Estimated by a model fitted to DFT

Formula; Theory; Remark; W_sep [J/m2]
Pm-3m ScPt3(111) on P63/mmc Dy(0001); ML-predicted r2SCAN+rVV10; -; 3.84
bct In(110) on a rhombohedral BaGeF6(11-20) substrate; ML-predicted r2SCAN+rVV10; this method failed a lab check: work of separation; 0.28
orthorhombic Pd7Se4(010) on an A15 Nb3Au(100) substrate; ML-predicted r2SCAN+rVV10; -; 3.86
hexagonal Ti2AlC(0001) on a cubic FeRh(110) substrate; ML-predicted r2SCAN+rVV10; -; 4.38
cubic TaN(100) on a L12 TmIn3(100) substrate; ML-predicted r2SCAN+rVV10; -; 2.27
hexagonal Sr(10-11) on a tetragonal SrNb4O6(001) substrate; ML-predicted r2SCAN+rVV10; -; 2.05
face-centered cubic Pt(110) on a cubic ZrRh3(110) substrate; ML-predicted r2SCAN+rVV10; -; 5.96
tetragonal ZnSnP2(100) on a cubic GaAs(100) substrate; ML-predicted r2SCAN+rVV10; -; 1.71
trigonal MgI2(0001) on a hexagonal SrCuAs(11-20) substrate; ML-predicted r2SCAN+rVV10; -; 0.29
monoclinic ZrTe3(001) on an orthorhombic CsCuO(010) substrate; ML-predicted r2SCAN+rVV10; this method failed a lab check: work of separation; 0.4
cubic Mo3Ge(111) on a body-centered cubic V(110) substrate; ML-predicted r2SCAN+rVV10; -; 4.84
P-43m Cu3TaSe4(110) on P21/c Pb2O3(100); ML-predicted r2SCAN+rVV10; -; 0.85
cubic LuRh2(111) on a high-temperature hexagonal BaAl2O4(0001) substrate; ML-predicted r2SCAN+rVV10; this method failed a lab check: work of separation; 3.63
TiSi2(001) (Fddd) on a rhombohedral BaTiF6(11-20) substrate; ML-predicted r2SCAN+rVV10; this method failed a lab check: work of separation; 0.69
orthorhombic NbB(010) on a m-LaVO4(010) substrate; ML-predicted r2SCAN+rVV10; this method failed a lab check: work of separation; 2.2
tetragonal BaTiO3(110) on a NaCl-type LiI(100) substrate; ML-predicted r2SCAN+rVV10; -; 0.69
Al(001) in contact with NbO(110); ML-predicted r2SCAN+rVV10; this method has passed no lab check, and failed one on pairs that react; 2.81
cubic TmAu(100) on a hexagonal Nb3Se4(11-20) substrate; ML-predicted r2SCAN+rVV10; -; 2
face-centered cubic Au(111) on a Mn5Si3-type Ti5Si3(0001) substrate; ML-predicted r2SCAN+rVV10; -; 3.34
cubic AuZn(100) on a trigonal CaI2(0001) substrate; ML-predicted r2SCAN+rVV10; this method failed a lab check: work of separation; 0.25
Cmcm ZrTe5(010) on P63/mmc Zn(10-10); ML-predicted r2SCAN+rVV10; -; 0.33
P63/mmc NbSe2(0001) on R-3 CaSnF6(01-12); ML-predicted r2SCAN+rVV10; this method failed a lab check: work of separation; 0.14
cubic MgPd(110) on a rhombohedral TlBiTe2(01-12) substrate; ML-predicted r2SCAN+rVV10; this method failed a lab check: work of separation; 1.18
cubic CoSi(100) on a β-Ta2N(0001) substrate; ML-predicted r2SCAN+rVV10; -; 4.86
Cr(110) in contact with Mo5Si3(101); ML-predicted r2SCAN+rVV10; this method has passed no lab check, and failed one on pairs that react; 4.08
hexagonal Hf(10-11) on a hexagonal MoN(10-10) substrate; ML-predicted r2SCAN+rVV10; -; 4.62
hexagonal Mo2GaC(10-10) on a cubic GaSb(110) substrate; ML-predicted r2SCAN+rVV10; this method failed a lab check: work of separation; 1.01
rhombohedral Sb(0001) on an orthorhombic Bi2O2S(110) substrate; ML-predicted r2SCAN+rVV10; this method failed a lab check: work of separation; 0.29
cubic YPt3(100) on an orthorhombic PtO2(010) substrate; ML-predicted r2SCAN+rVV10; this method failed a lab check: work of separation; 3.85
FeSi-type PdGa(100) on a C15 PrPt2(100) substrate; ML-predicted r2SCAN+rVV10; -; 2.61
face-centered cubic Pd(100) on a hexagonal VB2(10-12) substrate; ML-predicted r2SCAN+rVV10; -; 4.61
R-3m Ca2PI(0001) on Fm-3m SrS(100); ML-predicted r2SCAN+rVV10; -; 0.19